Rough figures, taken from calculations and perturbed at random.

Approximate r²SCAN+rVV10 with HSE06 band edges predicts the conduction band discontinuity ΔE$_c$ (positive if higher in Pr$_2$O$_3$) for P-3m1 Pr2O3(01-11) on I4122 CdAs2(100) (remark: 4f levels left out) to be about 1.8 eV.
What does approximate r²SCAN+rVV10 with HSE06 band edges give for the conduction band discontinuity ΔE$_c$ (positive if higher in Zn$_2$SnO$_4$) of orthorhombic Zn$_2$SnO$_4$(101) [spinel (111)]/hexagonal Sc$_2$O$_2$S(0001)? about -2.04 eV.
For reference, the approximate r²SCAN+rVV10 with HSE06 band edges conduction band discontinuity ΔE$_c$ (positive if higher in Na$_2$Te) for antifluorite Na$_2$Te(110)/hexagonal AlN(10$\bar{1}$0) is about -1.83 eV.
The approximate r²SCAN+rVV10 with HSE06 band edges value of the conduction band discontinuity ΔE$_c$ (positive if higher in GeTe) for R3m GeTe(11-20) on Fm-3m HfO2(110) is -0.10 eV.
Note that the approximate r²SCAN+rVV10 with HSE06 band edges conduction band discontinuity ΔE$_c$ (positive if higher in CdSe) for P63mc CdSe(10-10) on Fm-3m ZrO2(111) is -1.35 eV.
Here the conduction band discontinuity ΔE$_c$ (positive if higher in OsAl$_2$) for I4/mmm OsAl2(001) on I-42d MgSiAs2(110) is given by approximate r²SCAN+rVV10 with HSE06 band edges as about 0.12 eV.
The approximate r²SCAN+rVV10 with HSE06 band edges value of the conduction band discontinuity ΔE$_c$ (positive if higher in Te) for trigonal Te(10$\bar{1}$0)/γ-Sr$_2$GeSe$_4$(100) is -1.0 eV.
For Ia-3 La2O3(110) on I4mm BaSrTi2O6(100) [perovskite (110)], the approximate r²SCAN+rVV10 with HSE06 band edges conduction band discontinuity ΔE$_c$ (positive if higher in La$_2$O$_3$) is 0.8 eV.
[approximate r²SCAN+rVV10 with HSE06 band edges] The conduction band discontinuity ΔE$_c$ (positive if higher in Sb$_2$Te$_2$Se) for rhombohedral Sb$_2$Te$_2$Se(0001)/rhombohedral KLaTe$_2$(0001) is -2.3 eV.
The approximate r²SCAN+rVV10 with HSE06 band edges prediction for the conduction band discontinuity ΔE$_c$ (positive if higher in HfO$_2$) of P42/nmc HfO2(001) on P42/mnm MnF2(100) is 0.70 eV.
Note that the approximate r²SCAN+rVV10 with HSE06 band edges conduction band discontinuity ΔE$_c$ (positive if higher in YScO$_3$) for Pnma YScO3(100) on F-43m ScPtSb(110) is 1.9 eV.
Checked the approximate r²SCAN+rVV10 with HSE06 band edges conduction band discontinuity ΔE$_c$ (positive if higher in Bi$_2$Ti$_4$O$_{11}$) for α-Bi$_2$Ti$_4$O$_{11}$(100)/trigonal CaMg$_2$As$_2$(0001) and got about -1.33 eV.
According to approximate r²SCAN+rVV10 with HSE06 band edges, the conduction band discontinuity ΔE$_c$ (positive if higher in HgCdTe$_2$) for tetragonal HgCdTe$_2$(001) [zincblende (100)]/cubic Mg$_3$NF$_3$(100) equals about -3.26 eV.
The short answer is that the approximate r²SCAN+rVV10 with HSE06 band edges conduction band discontinuity ΔE$_c$ (positive if higher in CdTe) for F-43m CdTe(110) on I4/mmm Sr3Ti2O7(001) is -0.38 eV.
Evaluating the conduction band discontinuity ΔE$_c$ (positive if higher in Cu$_2$CdSnTe$_4$) for stannite-type Cu$_2$CdSnTe$_4$(001)/B1 MgO(100) with approximate r²SCAN+rVV10 with HSE06 band edges gives about -4.23 eV.
Question: For orthorhombic GdScO$_3$(110)/tetragonal BaCu$_2$O$_2$(100) (remark: 4f levels left out), what is the conduction band discontinuity ΔE$_c$ (positive if higher in GdScO$_3$) in approximate r²SCAN+rVV10 with HSE06 band edges? Answer: about 2.0 eV.
